Output of a DFT surrogate for real and hypothetical materials

| crystal | space group | method | result |
|---|---|---|---|
| In3Sn2RhPb6 | C222 | ML-DFT-r2SCAN | estimated band gap 0.00 eV |
| K2SnSbH | P21/m | ML-r²SCAN+rVV10 | m_h 0.49 m_e |